Q: What does ML-r2SCAN give for a dilute Cu solute in cubic scandium (Im-3m)?
A: The E<sub>sol</sub> relative to the pure solute element is 0.1 eV.

Q: What does ML-r2SCAN+rVV10 with HSE06 band edges give for GeAsSe(001) on top of BaS(100)?
A: The valence band offset E<sub>v</sub>(film) − E<sub>v</sub>(substrate) is -0.7 eV.

Q: What does ML-r2SCAN give for trigonal strontium magnesium tantalate (P-3m1) (300 K)?
A: The lattice thermal conductivity without isotope scattering is 4 W/(m K).

Q: What does ML-r2SCAN give for Bi6Si3WO18 (P-1)?
A: The average electron effective mass is 3 m_e.